Machine-learning estimates, not calculations

zinc-blende GaAs, Pd atom at an interstitial site, q = 0; estimated HSE06; hopping barrier for long-range diffusion 0.38 eV
ZnTe, interstitial Ta atoms [+2], zinc-blende; ML-HSE06; activation energy for migration 1.62 eV
HfSiO4 (I41/amd), diffusing Ar interstitials in charge state -2, zircon-type; ML-predicted r2SCAN; energy barrier for diffusion (excluding formation) 0.56 eV
YOF, +1 state of the interstitial Sb atom, rhombohedral; ML-estimated r2SCAN; migration barrier 1.5 eV
HfO2, -5 state of substitutional In on the Hf sublattice diffusing with a Hf vacancy, polar orthorhombic; surrogate r2SCAN; migration barrier 2.37 eV
CdTe (F-43m), Br migration by the interstitial mechanism, zinc-blende, charge +1; ML-estimated r2SCAN; activation energy for migration 0.6 eV
zinc-blende AlAs, 0 state of W(Al) diffusing via V(Al); surrogate r2SCAN; migration enthalpy 2.15 eV
3C-SiC, W on C moving with a neighbouring V_C in the +1 charge state; ML-estimated r2SCAN; hopping barrier for long-range diffusion 5.35 eV
GaSb, interstitially diffusing Zr in the +1 charge state, zinc-blende; estimated HSE06; activation energy for migration 1.63 eV
InGaAs2 (P-4m2), Sn(i) in the 0 charge state, ordered zinc-blende; ML-predicted r2SCAN; migration barrier 0.56 eV
bixbyite Sc2O3, substitutional B on the Sc sublattice diffusing with a Sc vacancy with charge -3; ML-estimated HSE06; migration barrier 2.17 eV
ZnS (F-43m), W_i(+1), zinc-blende; ML-predicted r2SCAN; kinetic barrier to long-range diffusion 1.08 eV
silicon, As_i carrying total charge 0; ML-estimated r2SCAN; energy barrier for diffusion (excluding formation) 0.3 eV
wurtzite AlN, He_i in charge state +2; ML-r2SCAN; rate-limiting migration barrier 1.67 eV
ZrO2 (P42/nmc), W in interstitial configuration [+6], tetragonal; surrogate HSE06; migration barrier 2.92 eV
MgO (Fm-3m), interstitial N diffusion, rock-salt, charge +3; ML-predicted HSE06; diffusion barrier 1.45 eV
orthorhombic NiSi, Ga_Si + V_Si complex; estimated r2SCAN; migration energy 1.67 eV
bixbyite Y2O3, interstitial Pt atom with charge +1; surrogate r2SCAN; migration barrier 1.12 eV